These calculated values have been blurred a little, so none is exact.

For the complex binding energy (positive means attraction) for C_Si⁰ + P_Si¹⁺ -> (C_Si-P_Si)¹⁺ of a pair made of a substitutional P impurity at the Si site and a C-on-Si antisite in 3C-carborundum (No. 216), approximate r2SCAN yields -0.02 eV.
Applied to the cubic IrP3 (100)/tetragonal SrTiN2 (001) heterojunction, approximate r2SCAN+rVV10 with HSE06 band edges gives the hole barrier from IrP3 into SrTiN2 as 1.33 eV.
The value we adopt for the approximate HSE06 charge-state transition level (1+/0) under the CBM of a pair made of a substitutional Zr impurity at the Si site and a substitutional C impurity at the O site in α-quartz silicon(IV) oxide (remark: the host may rearrange around C_O–Zr_Si(+1)) is 4.53 eV.
The approximate HSE06 + SOC result for the electron barrier from InP into In0.625Ga0.375As0.9375P0.0625 of InP/In0.625Ga0.375As0.9375P0.0625 on InP(110) is about 0.09 eV.
The approximate r2SCAN (VASP, relaxed) number for the change in electron barrier height (ΔΦ_B,n) of S in a void of the film (site 1, with 1 Ti, 3 Ge and 3 Si as neighbours) at a contact of amorphous Ti0.50(Si,Ge)0.50 on Si0.5Ge0.5, wide sample 3 is 0.0 eV.
Approximate dielectric-dependent hybrid + SOC predicts the electron barrier from PbHf0.75Sn0.25O3 into LaSc0.5Lu0.5O3 for PbHf0.75Sn0.25O3/LaSc0.5Lu0.5O3 on PbHf0.75Sn0.25O3(001) (remark: this method failed a lab check: barrier for electrons) to be 2.15 eV.
For a pair made of H in an interstitial position and H in an interstitial position in monoclinic zirconium(IV) oxide (No. 14), the approximate HSE06 metastable charge-state transition level (2+/1+) referenced to the VBM is about 4.83 eV.
The approximate r2SCAN+rVV10 number for the work of separation W_sep of a film of WC-type MoP (0001) on pyrite-type PdAs2 (111) is 3.70 J/m2.
If you need the formation energy of a vacancy for diffusion of Mo-site Ru via Mo vacancies in bcc molybdenum (No. 229), approximate r2SCAN gives about 2.9 eV.
The approximate HSE06 number for the complex binding energy (positive means attraction) for Si_In¹⁺ + H_i¹⁺ -> (Si_In-H_i)²⁺ of Si on In's site next to interstitial H in bixbyite In2O3 (Ia-3) is -0.08 eV.
Property: E_m (3D, upper bound); system: Co migration by the interstitial mechanism in La2O3 (P-3m1, hexagonal, charge +1, unpaired electrons: 2); approximate r2SCAN value: about 1.31 eV.
As for a pair made of a missing Si atom and a C-on-Si antisite in beta-carborundum (remark: C_Si–v_Si can rearrange into a lower defect), the charge-state transition level (0/1−) under the CBM with approximate HSE06 comes out at 1.03 eV.
Method: approximate r2SCAN; property: charge-state transition level (0/1−) referenced to the VBM; structure: B on Si's site next to C on Si's site in beta-Si3N4 (P63/m); value: 0.7 eV.
